Crystal	Space group	Functional	Plasma frequency [eV]
NiSn4Sr	P21/m, No. 11	ML-DFT-r2SCAN	4.27
CaGaSi2	Cmcm, No. 63	ML-DFT-r2SCAN	5.39
Fe8Mo3V	Pbam, No. 55	ML-DFT-r2SCAN	3.08
Al4AuRu3	P4/mmm, No. 123	ML-DFT-r2SCAN	5.08